Learned estimates of DFT results for real and hypothetical materials:

| compound | method | remark | n-SBH [eV] |
|---|---|---|---|
| Fe₅Si₃/Ge (100) contact | ML-r2SCAN with HSE06 band edges | this method failed a lab check | 0.58 |
| Cu2As on Si(110), with segregated Er | ML-r2SCAN with HSE06 band edges | this method failed a lab check; 4f levels left out | 0.37 |
| Sc₃In/AlGaSb₂ (110) contact | ML-r2SCAN with HSE06 band edges | this method failed a lab check | 0.27 |
| TaGe2 on diamond(001) | ML-r2SCAN with HSE06 band edges | this method failed a lab check | 4.15 |